Estimates, from a fitted model

For each compound: ML-estimated band gap energy [eV]; ML-estimated thermal conductivity k [W/(cm K)]; ML-estimated shear modulus G [GPa]
Zn0.7Ni0.3TiO3 | 2.82, 0.0271, 73
PbTe0.4Se0.6 | 0.24, 0.0133, 25.0
Cs6CdWCN6 | 2.44, 0.0083, 11.6
Eu2InCu2Se5 (C2/m) | 1.39, 0.0121, 22.7
Au0.15Cu0.144Pd0.006Te0.7 | 0.19, 0.0103, 21.0
ZnCa2TeO6 | 4.27, 0.0260, 64
Eu2CoSi2S6O | 2.09, 0.0150, 25.4
Ca4.96Ba0.04Cu6O12 | 1.11, 0.0431, 45.4
Pr(AgSe)3 | 1.17, 0.00452, 19.4
Cd0.98Ni0.02SO4 | 5.56, 0.0321, 30.1
AgP0.1Sb0.9Se2 | 1.10, 0.00351, 13.5
Ga0.9Fe0.1CrO3 | 2.75, 0.061, 102
Cs2SnI5.7Cl0.3 | 1.29, 0.00383, 5.0
Cd2Si | 0.51, 0.074, 33.3
NdOI | 4.45, 0.0286, 23.1
Co2SiS2Se2 | 1.21, 0.0228, 36.4
RbNb(AsO4)2 | 3.69, 0.0238, 24.4
Cu2Mn0.54Co0.46GeS4 | 1.86, 0.0196, 29.9
Rh3Ga5S11.96Se0.04 | 1.65, 0.0413, 31.7
InCuGeS4 | 2.22, 0.0209, 22.8
Cs2Sn2Hg3Se8 | 1.90, 0.00354, 9.8
Ba2ErInS5 (Cmc21) | 2.93, 0.0094, 26.8
ZnCoAsSe | 0.85, 0.056, 36.5
B0.2Ga0.8N | 3.86, 0.162, 128